Values estimated by a neural network (not calculations).

Task: estimate the ML-r2SCAN meta-GGA result for LaZn4Zr3 (#123) (remark: probably metallic, and in good metals electrons carry most of the heat).
Answer: minimum lattice thermal conductivity 0.682 W/(m K)

Q: What does ML-r2SCAN meta-GGA give for Ba7Ca8Ge8Mg (#182)?
A: The hole mass (in the ab plane) is 1.68 m_e.